Neural-network predictions for possibly hypothetical materials.

ML-r2SCAN meta-GGA run on monoclinic Ba-Cu-Sn compound BaCu2Sn2 [C2/m, monoclinic] finished: root-mean-square Fermi velocity = 6.68 ×10⁵ m/s
ML-r2SCAN meta-GGA run on tetragonal Yb-Rh-Sn compound YbRh2Sn2 [P4/nmm, tetragonal] finished: root-mean-square Fermi velocity = 3.63 ×10⁵ m/s
ML-r2SCAN meta-GGA run on tetragonal scandium rhodium copper silicide (Sc2Rh3CuSi4) [P-4m2, tetragonal] finished: root-mean-square Fermi velocity = 4.65 ×10⁵ m/s
ML-r2SCAN meta-GGA run on cubic ordered Ba0.5Ca0.5Pd2 [F-43m, cubic] finished: root-mean-square Fermi velocity = 4.18 ×10⁵ m/s
ML-r2SCAN meta-GGA run on rhombohedral Ga-Co-Sn-Os compound Ga4Co12Sn2Os9 [R3m, rhombohedral] finished: root-mean-square Fermi velocity = 2.78 ×10⁵ m/s
ML-r2SCAN meta-GGA run on orthorhombic Sc-Nb-Ru compound ScNb5Ru6 [Cmmm, orthorhombic] finished: root-mean-square Fermi velocity = 3.48 ×10⁵ m/s
ML-r2SCAN meta-GGA run on V3PdTa3 [Cmcm] finished: root-mean-square Fermi velocity = 2.78 ×10⁵ m/s
ML-r2SCAN meta-GGA run on monoclinic barium rhodium carbide (Ba4Rh3C5) [C2/m, monoclinic] finished: root-mean-square Fermi velocity = 3.07 ×10⁵ m/s